Estimates, from a fitted model

For each compound: ML-estimated transverse sound speed [km s⁻¹]; ML-estimated thermal conductivity [W/m·K]
KCa(OsAs)4 (P4/mmm) is 2.2, 8.6
SbI6In is 1.2, 0.393
Sn2RuI2Cl6 is 1.3, 0.62
In0.1Ga0.9P is 3.5, 23.9
Ce3Si2 is 2.3, 1.42
La2HgSe4 is 1.9, 0.81
ZrVFe (P63/mmc) is 2.6, 10.7
Cs3AlCl6 is 1.4, 0.441
NdSc0.95Bi0.25Sb0.75 is 2.3, 4.55
Rb2ZrPt3S6 (Fmmm) is 1.6, 1.80
K3FeWBr3Cl6 is 1.6, 0.79
KAlS2 is 2.3, 2.34
La0.743Fe3.65Co0.35Sb12 is 2.7, 1.56
Na0.06Ag0.94BiO2 is 1.5, 1.02
Y3Ga3Sm2O12 is 3.4, 4.50
Sr0.42Sb9.5Sn2.5Ni4 is 2.4, 11.8